Properties predicted by machine learning (not calculations).

| formula | functional | unrelaxed interfacial cleavage energy [J/m2] |
|---|---|---|
| monolayer ZrS₂ supported on VN(100) | ML-r2SCAN+rVV10 | 0.9 |
| monolayer MoTe₂ supported on Sn(100) | ML-r2SCAN+rVV10 | 0.4 |
| monolayer Bi₂Se₃ supported on WSi₂(110) | ML-r2SCAN+rVV10 | 1.5 |
| monolayer BiOCl on Co(0001) | ML-r2SCAN+rVV10 | 0.5 |
| monolayer SnO supported on NiTe₂ | ML-r2SCAN+rVV10 | 0.3 |
| monolayer α-In2Se3 (tetrahedral In down) on Cd(0001) | ML-r2SCAN+rVV10 | 0.4 |
| monolayer MoSi₂N₄ supported on Ag(111) | ML-r2SCAN+rVV10 | 0.4 |
| monolayer PdS₂ supported on IrTe₂ | ML-r2SCAN+rVV10 | 0.3 |
| monolayer GaTe supported on Cd(0001) | ML-r2SCAN+rVV10 | 0.3 |
| monolayer α-In2Se3 (tetrahedral In down) on NiTe2 | ML-r2SCAN+rVV10 | 0.3 |
| monolayer BiOI on TiTe2 | ML-r2SCAN+rVV10 | 0.2 |
| monolayer antimonene supported on Pb(111) | ML-r2SCAN+rVV10 | 0.4 |